Machine-learning estimates, not calculations

Compound  Space group  System  Functional  Result
wurtzite ZnO  -  (F(O)–Ni(i)) defect complex  surrogate HSE06  pairing energy for EF at the CBM (isolated defects minus complex) 0.11 eV
4H-SiC  No. 186  (Ti(Si)–Ti(Si)) defect complex  ML-predicted HSE06  pairing energy for Ti(Si)^-1 + Ti(Si)^0 → (Ti(Si)–Ti(Si))^-1 (isolated defects minus complex) 0.28 eV